Estimates, from a fitted model

# ML-estimated Debye characteristic temperature [kelvin]; ML-estimated thermal conductivity κ [W/(cm K)]; ML-estimated bulk modulus [gigapascals]; ML-estimated Young's modulus [GPa]
Mn12V3Ga10O7 370 0.042 110 149
TbAgSe2 210 0.009 56 63
Nb₃NiSe₆ (P6₃22) 270 0.023 80 117
CdFe₃N 390 0.09 170 214
Lu(IO₃)₃ 240 0.012 41 57
GdCrAs₃ 290 0.046 90 118
Rb₃PS₄ 170 0.009 18 17.2
Fe1.16Rh0.84 360 0.47 190 183
YGe₆Pd₆ 290 0.12 130 128
Cu₁.₄₅Mn₀.₅₈As₀.₉₂₁₅Pd₀.₀₄₈₅ 250 0.056 90 84
Ba₃Nb₂SmO₉ 400 0.017 130 172
LaZnSb (P63/mmc) 280 0.020 64 98
MnVTiZrW 310 0.15 160 148
TaReAl 380 0.19 230 322
Ag₃AsSe₃S 160 0.0027 35 30.1
Mn7Ni2As5 300 0.043 79 108